Formula, Symmetry, Case, Functional, Remark, Result
trigonal Ba3Sr2Li4Ag6Te10(10-11) surface, P-3m1, from the bulk band edges, ML-hybrid DFT (HSE06), -, ionization potential (IP) 4.6 eV
glassy (Hf0.43Ti0.39Zr0.18)O2, -, -, ML-r2SCAN+rVV10, a learned potential made the glass, formation energy E_f -3.6 eV atom⁻¹
tetragonal BaCu8As4(001) surface, I4/m, -, ML-DFT (r2SCAN), -, WF 3.9 eV
tetragonal Sc2Rh3Pb2, I4/mmm, -, ML-DFT (r2SCAN), -, shear elastic modulus 26 GPa
monoclinic Mg2HfThN4, P2/m, -, ML-DFT (r2SCAN), -, K_0 162 GPa
orthorhombic distrontium silicide (Sr2Si), Pnma, oxygen incorporated on the silicon sublattice, ML-r2SCAN with HSE06 band edges, further charges may be stable, trap level E_t − E_v (+/0) 0.6 eV
hexagonal Y6PdTe2(20-21) surface, P-62m, -, ML-DFT (r2SCAN), -, specific surface energy 0.9 J m-2
Na2WSe4 (2L), -, -, ML-r2SCAN+rVV10, this method failed a lab check, work of separation 0.24 J m-2
Fm-3m KCl(100) on a Cmce LaOS(201) substrate, -, -, ML-r2SCAN+rVV10 with HSE06 band edges, -, VBO (KCl relative to LaOS) -3.4 eV
C2/m Nb6C5(110)/P-3m1 CaZn2P2(0001), -, -, ML-r2SCAN+rVV10 with HSE06 band edges, this method failed a lab check, n-SBH 0.7 eV
hexagonal Nb4AuZnN2, P-6m2, -, ML-DFT (r2SCAN), -, enthalpy of formation -0.7 eV atom⁻¹
BaLa on amorphous SiO2, -, -, ML-DFT (r2SCAN), a learned potential made the glass; this method failed a lab check, "Φ_m,eff 2.8 eV"